Provenance: each value below was estimated by a machine-learned model emulating the named method, and none was calculated or measured. Some random noise has been added.

When an overlayer of Ce(111) on ZrC(001) (rock salt structure) with an amount of boron equivalent to 0.42 ML at the buried interface (remark: not checked against measurements) is treated with estimated r2SCAN, the film-substrate work of separation (including relaxation, with the impurity remaining on the surface where it is more stable) is 2.59 J m-2.
Estimated r2SCAN puts the segregation energy (dopant energy at the best interface site minus that inside the semiconductor) for interstitial hafnium at the interface of Si(110) with an overlayer of HfOs (remark: an idealized interface) at about -2.7 eV.
The predicted solute segregation energy (energy with the dopant at its preferred interface site less that with it in the semiconductor) for a single nickel interstitial placed at the Mo3Ge-on-Ge(001) interface (remark: an idealized interface), using estimated r2SCAN, is -2.86 eV.
Note on the hafnium-boron pair ($\mathrm{Hf_{Si}}$–$\mathrm{B_{Ge}}$) in zinc-blende SiGe (F-43m, No. 216, ordered alloy): E$_{bind}$ (positive if bound) for neutral defects with estimated HSE06 is 0.63 eV.
With exchange and correlation described by estimated HSE06, the binding energy for neutral pair from neutral constituents (> 0 is attractive) for Au on Si's site next to Pd on Si's site in zinc-blende SiGe (F-43m, an ordered alloy) is about 0.6 eV.
In estimated HSE06, the E_bind (positive = bound) for neutral pair from neutral constituents associated with a complex of an antimony dopant on a boron site and a bromine dopant on a nitrogen site in h-BN is about 3.6 eV.
